# Learned estimates of DFT results for possibly hypothetical materials

When monoclinic NaAgF₄ [#14] (absolute temperature 300 K) is calculated with ML-r²SCAN+U, the κL (isotopically pure) is 1.48 W/(m K).